Surrogate-model predictions

When Si substituting for O beside F substituting for O in monoclinic HfO2 [P21/c] is calculated with surrogate HSE06 (remark: shallow levels aren't counted), the transition level above valence band (+7/+5) is 1.79 eV.

When a vacancy of Si next to interstitial K in α-quartz SiO2 is calculated with ML-HSE06, the pair binding energy (v_Si(-3) + K_i(+1) → v_Si–K_i(-2)) is 5.12 eV.

We ran estimated HSE06 on a nearest-neighbor pair of substitutional manganese on the gallium sublattice and bromine substituting for oxygen in β-Ga2O3 (remark: shallow levels aren't counted) and found that its depth of the +1/0 level below the CBM is 1.89 eV.

We ran ML-estimated HSE06 on the C-on-O substitution adjacent to substitutional Mn on the In site in bixbyite In2O3 [Ia-3] and found that its binding energy with the Fermi level at the host's own trapped hole's level is -1.32 eV.

We ran ML-predicted HSE06 on Zn substituting for Be paired with Mg occupying one Be site at nearest-neighbour distance in wurtzite BeO (remark: shallow levels aren't counted) and found that its ε(+1/0) − E_V is 1.41 eV.

When the N monovacancy directly beside Fe on the Al sublattice in wurtzite AlN is calculated with ML-estimated HSE06 (remark: shallow levels aren't counted), the 0/-1 ionization level above the VBM is 4.22 eV.

When a complex of a vacant Si site and interstitial Li at nearest-neighbour separation in 4H-SiC [P63mc] is calculated with ML-estimated HSE06, the binding energy associated with v_Si(-2) + Li_i(+1) → v_Si–Li_i(-1) is 3.35 eV.

When a vacancy left by a missing Al atom as a nearest neighbour of the Cu interstitial in theta-Al2O3 [C2/m] is calculated with surrogate HSE06, the reaction energy gain for v_Al(-2) + Cu_i(+2) → v_Al–Cu_i(0) is 4.54 eV.

We ran estimated HSE06 on Re in place of one Si atom paired with a Mn_i interstitial in sinoite (Si2N2O) (remark: shallow levels aren't counted) and found that its ε(+2/+1) − E_V is 1.85 eV.

When the interstitial Ru atom, q = +1 in zinc-blende BAs is calculated with surrogate HSE06, the rate-limiting migration barrier is 1.59 eV.

We ran estimated HSE06 on the H interstitial and the Ti_Ga substitutional defect side by side in zinc-blende GaAs [F-43m] and found that its energy released by the reaction Ti_Ga(+1) + H_i(+1) → Ti_Ga–H_i(+2) is -0.18 eV.

When the Y_Ga substitutional defect directly beside substitutional Li on the Ga site in wurtzite GaN [P63mc] is calculated with estimated HSE06 (remark: shallow levels aren't counted), the 0/-1 thermodynamic level (from VBM) is 0.7 eV.

We ran ML-estimated r2SCAN on interstitially diffusing Sb, q = +3 in ZrSiO4 [I41/amd] (zircon-type) and found that its hopping barrier for long-range diffusion is 1.41 eV.

We ran estimated HSE06 on substitutional As on the Ge sublattice paired with a Se atom occupying an O site in rutile GeO2 (remark: shallow levels aren't counted) and found that its transition level above valence band (+3/+2) is 0.35 eV.

When W in interstitial configuration carrying total charge +1 in Y3Al5O12 [Ia-3d] (garnet) is calculated with ML-r2SCAN, the long-range migration barrier is 1.29 eV.

We ran surrogate HSE06 on the Mg_La-Si_La pair in hexagonal La2O3 and found that its complex binding energy for total charge 0 is 0.38 eV.

When a B_Zr substitution next to a W_Hf substitution in HfZrO4 [Pc] (an ordered alloy) is calculated with ML-predicted HSE06 (remark: shallow levels aren't counted), the transition level below conduction band (-2/-3) is 0.57 eV.

When a complex of the vanadium interstitial and the Fe interstitial in beta-Si3N4 is calculated with estimated HSE06 hybrid DFT (remark: shallow levels aren't counted), the triple donor level (3+/2+) above Ev is 1.4 eV.

When W on Zr's site next to interstitial Be in monoclinic ZrO2 is calculated with surrogate HSE06, the pair binding energy at total charge 0 is 0.48 eV.

We ran ML-predicted HSE06 on interstitial C next to interstitial Cl in silicon and found that its binding energy for C_i(-1) + Cl_i(+1) → C_i–Cl_i(0) is 2.15 eV.

When Sc on the Zn sublattice in the first coordination shell of Ag substituting for Zn in wurtzite ZnO is calculated with ML-HSE06, the binding energy (positive if they attract) (between neutral defects) is 1.97 eV.

We ran estimated HSE06 on substitutional vanadium on the Ge site next to substitutional As on the Ge site in zincblende Si<sub>0.5</sub>Ge<sub>0.5</sub> [#216] (ordered mixed crystal) (remark: shallow levels aren't counted) and found that its charge-state transition level (+2/0) referenced to the VBM is 0.21 eV.

When Cd on W's site next to interstitial vanadium (V, which isn't a vacancy) in 2H-WSe2 [P63/mmc] is calculated with surrogate hybrid DFT (HSE06), the binding energy ((Cd_W–vanadium_i) (q = -1) from Cd_W (q = -2) + vanadium_i (q = +1), > 0 is attractive) is 2.06 eV.

We ran ML-predicted HSE06 on substitutional Si on the C site directly beside substitutional B on the C site in diamond (remark: shallow levels aren't counted) and found that its 0/-1 thermodynamic level (from VBM) is 1.66 eV.

When Y substituting Zn and migrating via a Zn vacancy carrying total charge -1 in ZnTe (zinc-blende) is calculated with ML-estimated r2SCAN, the migration barrier is 1.52 eV.

We ran ML-predicted HSE06 on one Be atom in place of a host Al atom with substitutional Ta on the Al site as its nearest neighbour in rhombohedral perovskite LaAlO3 (remark: shallow levels aren't counted) and found that its (+1/0) level measured from the valence band maximum is 4.58 eV.

We ran estimated r2SCAN on the interstitial S atom in charge state 0 in CdTe (zinc-blende) and found that its long-range migration barrier is 0.55 eV.

When N replacing a P atom next to a Ti atom occupying a Ga site in 3C-GaP is calculated with ML-predicted HSE06, the binding energy (Fermi level at the valence band's top) is 0.09 eV.

We ran ML-estimated HSE06 on interstitial Au atoms with charge +1 in GaSb (zinc-blende) and found that its migration barrier is 0.32 eV.

We ran ML-predicted r2SCAN on Ga(i) with charge +1 in WS2 (bulk 2H) and found that its migration barrier is 1.23 eV.

When K on Hf's site next to N on O's site in hafnon, HfSiO4 is calculated with ML-predicted HSE06, the binding energy (positive if they attract) (K_Hf(-1) + N_O(+4) → K_Hf–N_O(+3)) is 4.51 eV.

When Ti on Mg's site next to interstitial vanadium (V, which isn't a vacancy) in MgO [Fm-3m] is calculated with ML-HSE, the binding energy of the complex for Fermi energy at the conduction band edge (energy released on pairing) is 1.16 eV.